Rough figures, taken from calculations and perturbed at random.

What does approximate PBE0 give for the transition level above valence band (-1/-2) of a defect pair of lithium incorporated on the gallium sublattice and beryllium incorporated on the gallium sublattice in beta-gallium oxide (C2/m)? about 2.27 eV.
The value we adopt for the approximate r2SCAN+rVV10 with HSE06 band edges conduction offset (film less substrate) of tetragonal BaO2(001) deposited on orthorhombic RuP2(101) is 2.23 eV.
Approximate PBE0 binding energy (positive if they attract) (C_O(+4) + Mg_In(-1) → C_O–Mg_In(+3)) for C on O's site next to Mg on In's site in bixbyite In2O3 (Ia-3) (remark: C_O–Mg_In(+3) has rearranged away from the named sites; the host may rearrange around C_O(+4)): 2.6 eV.
This section concerns Ru3Tl on amorphous Al2O3 (remark: a learned potential made the glass), whose unrelaxed work of separation in approximate r2SCAN meta-GGA is about 0.87 J/m².
According to approximate r2SCAN with HSE06 band edges, the electron barrier for RhGa on GaN(000-1) (remark: this method failed its lab check) equals 1.96 eV.
The predicted transition level above valence band (+1/0) for P on N's site next to interstitial N in wurtzite GaN (P63mc), using approximate r2SCAN meta-GGA, is 1.14 eV.
We report the approximate r2SCAN meta-GGA free energy of segregation to grain boundaries for Cr in the Pt matrix (T = 900 K) as 0.20 eV.
The approximate HSE06 hybrid DFT result for the binding energy (positive if they attract) (P_Te(-1) + P_Te(-1) → P_Te–P_Te(-2)) of P on Te's site next to P on Te's site in ZnTe (F-43m) is about -0.64 eV.
The unrelaxed work of separation for monolayer MoSSe (S side down) on Ta2Se, according to approximate r2SCAN+rVV10, is about 0.86 J/m².
Here the solute-vacancy binding energy (positive if they attract) for vacancy-assisted diffusion of substitutional tin on rhodium sites in fcc rhodium is given by approximate r2SCAN meta-GGA as about 0.30 eV.
We report the approximate r2SCAN (Ansatz, on a learned potential's structure, mesh ang: 32) segregation energy per defect for a Σ3(112) grain boundary in Mo with O in hole 1 as -1.99 eV.
The short answer is that the approximate r2SCAN+rVV10 with HSE06 band edges electron barrier from the lower sheet into the upper for a vertical WSeTe/PtTeSe heterostructure of monolayers (remark: unreliable, as it has next to no gap) is 1.72 eV.
For the lowest energy found relative to the nearest pair (charge +2, 3.92 Å apart) for a defect pair of niobium incorporated on the hafnium sublattice and fluorine incorporated on the oxygen sublattice in baddeleyite-type hafnium oxide, the approximate r2SCAN meta-GGA value is about -0.1 eV.
The approximate r2SCAN meta-GGA result for the energy relative to the main interface site (in place of Ge, in the first atomic layer of Ge) of the Ge/Si(001) heterojunction with Bi on an interfacial Ge or Si site (1.69×10¹⁴ per cm²) is 0.1 eV.
Modelling diffusion of interstitial hafnium in bulk 2H-tungsten diselenide (2+ charge state, unpaired electrons: 2) (remark: r2SCAN's barrier changed by -0.15 eV from the smaller supercell to the larger, so it may not be converged in the cell's size) with approximate HSE06 hybrid DFT, one finds that the migration barrier (within the (0 0 1) plane) is about 0.7 eV.
